Estimates for ideal, clean interfaces

At the surrogate r2SCAN+rVV10 level, cubic ZrOS(110) with a face-centered cubic Pt(110) overlayer (remark: this method failed a lab check: work of separation) shows a work of separation of 2 J/m².
According to surrogate r2SCAN+rVV10, hexagonal Tm(0001) with a Chevrel-phase Mo3Te4(10-11) overlayer has a work of separation of 2.5 J/m².